Surrogate-model predictions

[ML-HSE06] diamond (C), Si-on-C substitution directly beside B on the C sublattice: neutral complex dissociation energy = 0.29 eV
[ML-HSE06] monoclinic HfO2 in P21/c, W occupying one Hf site paired with Se substituting for O at nearest-neighbour distance: binding energy (positive if they attract) (Se_O(0) + W_Hf(0) → Se_O–W_Hf(0)) = 0.67 eV
[surrogate HSE06] α-Al2O3 in R-3c, single H interstitial next to Sc substituting for Al: binding energy of the -1 complex = 0.81 eV
[ML-predicted HSE06] bixbyite In2O3, complex of substitutional Be on the In sublattice and Cu at an In site: stabilization energy of the pair in Be_In(-1) + Cu_In(-1) → Be_In–Cu_In(-2) = -0.01 eV
[estimated HSE06] bulk 2H-WS2, Mo on W's site next to Zn on W's site: binding energy (positive if they attract) (Mo_W(0) + Zn_W(-3) → Mo_W–Zn_W(-3)) = -0.14 eV
[estimated HSE06] wurtzite GaN, K on Ga's site next to interstitial Ni: complex binding energy for total charge -1 = 1.63 eV
[ML-HSE06] zinc-blende GaSb, 1NN complex of an extra N atom between lattice sites with the Mn_i defect: energy gain upon Mn_i(+2) + N_i(-1) → Mn_i–N_i(+1) = 1.19 eV
[ML-predicted HSE06] monoclinic Ga2O3, As substituting for O with a single As atom replacing O as its nearest neighbour: binding energy of the complex formed via As_O(+3) + As_O(+4) → As_O–As_O(+7) = -1.69 eV
[ML-estimated HSE06] monoclinic ZrO2, first-neighbour pair formed by the Zn-on-Zr substitution and substitutional Sn on the Zr site: Fermi-level-dependent binding energy at the conduction band's bottom = -0.31 eV
[estimated HSE06] Ge-I, As_Ge-Mn_i complex: fixed-charge binding energy for As_Ge(+1) + Mn_i(+1) → As_Ge–Mn_i(+2) = -0.15 eV